Learned estimates of DFT results.

ML-PBE0 run on K2NaLiU2Si2O12 in P42/m, No. 84 finished: electronic permittivity = 2.84
ML-DFT (r2SCAN) run on BaO2 in I4/mmm finished: electronic permittivity = 3.40
ML-HSE06, on the structure from r²SCAN run on Rb2CrS3 in C2/m, No. 12 finished: electronic permittivity in HSE06 = 3.88
ML-DFT (r2SCAN) run on Mg2U2AgF15 in P1, No. 1 finished: electronic permittivity = 2.43
ML-DFT (r2SCAN) run on KCuW2V2O12 in Pc, No. 7 finished: electronic permittivity by r2SCAN = 6.46
ML-r²SCAN+U and HSE06 run on Ra2GdOsO6 in Fm-3m, No. 225 finished: electronic permittivity = 4.91
ML-DFT (r2SCAN) run on BaSrLa4O8 in Pmc21 finished: electronic permittivity by r2SCAN = 4.13
ML-r²SCAN and r²SCAN+rVV10 run on In2WO7 in C2/c, No. 15 finished: electronic permittivity = 4.60
ML-r²SCAN+U and PBEsol+U run on Mn4CoO5 in P3m1, No. 156 finished: electronic permittivity = 5.44
ML-hybrid DFT (HSE06) run on TiN2F10 in Fd-3, No. 203 finished: electronic permittivity = 2.00
ML-r²SCAN and r²SCAN+rVV10 run on ISe3 in P-1, No. 2 finished: electronic permittivity = 8.7
ML-DFT (r2SCAN) run on Cu2ZnSnSe2O2 in Pmn21, No. 31 finished: electronic permittivity by r2SCAN = 9.4
ML-DFT (r2SCAN) run on YPO4 in Cmcm finished: electronic permittivity = 2.93
ML-r²SCAN and r²SCAN+rVV10 run on C6H6AgClO4 in Cmcm finished: electronic permittivity = 3.03
ML-HSE06, on the structure from r²SCAN run on bismuth vanadate in P21/c, No. 14 finished: electronic permittivity in HSE06 = 4.94
ML-PBEsol+U run on ZnTcO3 in Cmcm, No. 63 finished: electronic permittivity = 8.2